A fitted model's guesses for materials that may not exist (not first-principles results).

According to ML-DFT-r2SCAN, Mo2Ni5Pd (No. 38) has a bulk modulus of 246 GPa.
According to ML-DFT-r2SCAN, Pd3RuW (No. 139) has a bulk modulus of 243 GPa.
At the ML-r²SCAN+rVV10 level, K6MgS4 (No. 186) shows a bulk modulus of 25 GPa.
At the ML-r²SCAN+rVV10 level, Sr4La4Zr2Si7Ge2 (No. 47) shows a bulk modulus of 63 GPa.